Surrogate-model predictions

diamond-cubic carbon, vacancy-assisted diffusion of substitutional calcium on carbon sites, +2 charge state / surrogate r2SCAN meta-GGA / migration barrier: 8.33 eV
quartz (silica) [#154], Te_O-Ba_Si complex / ML-estimated HSE06 hybrid DFT / binding energy (positive if they attract) (Ba_Si(+1) + Te_O(+1) → Ba_Si–Te_O(+2)): 5.44 eV
IGZO [#10], Zr_In-Ga_Zn complex, ordered alloy / estimated HSE06 hybrid DFT / binding energy (positive if they attract) (Fermi level at the conduction band's bottom): -0.25 eV
β-Ga2O3 [C2/m], interstitial Ga next to interstitial Ni / ML-predicted HSE06 hybrid DFT / binding energy (positive if they attract) (Fermi level at the conduction band's bottom): 0.42 eV
beta-silicon nitride, O_i-Y_Si complex / ML-predicted HSE06 hybrid DFT / binding energy (positive if they attract) (Y_Si(-1) + O_i(0) → Y_Si–O_i(-1)): 1.01 eV
wurtzite aluminum nitride [#186], v_N-Br_N complex / surrogate HSE06 hybrid DFT / binding energy (positive if they attract) (Br_N(+2) + v_N(0) → Br_N–v_N(+2)): 0.8 eV
4H-silicon carbide [#186], Ti_Si-O_Si complex / ML-predicted HSE06 hybrid DFT / binding energy (positive if they attract) (Fermi level at the valence band's top): 0.42 eV
wurtzite GaN [P63mc], Ti on Ga's site next to interstitial F / estimated HSE06 hybrid DFT / binding energy (positive if they attract) (between neutral defects): 3.15 eV
tetragonal zirconium dioxide, vacancy-assisted diffusion of substitutional iron on zirconium sites, neutral / ML-r2SCAN meta-GGA / migration barrier: 3.31 eV
rutile (titanium dioxide), Ni_i-Ca_Ti complex / ML-HSE06 hybrid DFT / binding energy (positive if they attract) (Fermi level at the host's own trapped hole's level): 0.34 eV
HZO [#7], Se_O-Al_Hf complex, ordered alloy / surrogate HSE06 hybrid DFT / binding energy (positive if they attract) (Al_Hf(-1) + Se_O(0) → Al_Hf–Se_O(-1)): 1.09 eV
fluorite-type calcium fluoride, migration of the gold interstitial, +1 charge state / ML-estimated r2SCAN meta-GGA / migration barrier: 1.27 eV
2H-WSe2 [P63/mmc], Al on W's site next to interstitial O / estimated HSE06 hybrid DFT / binding energy (positive if they attract) (Fermi level at the valence band's top): 0.75 eV
polar orthorhombic hafnia, migration of the nitrogen interstitial, -3 charge state / ML-HSE06 hybrid DFT / migration barrier: 1.3 eV
magnesium oxide [#225], H_i-Ca_Mg complex / estimated HSE06 hybrid DFT / binding energy (positive if they attract) (Ca_Mg(0) + H_i(+1) → Ca_Mg–H_i(+1)): 0.13 eV
zircon-type ZrSiO4, migration of the germanium interstitial, +4 charge state / ML-estimated r2SCAN meta-GGA / migration barrier: 0.87 eV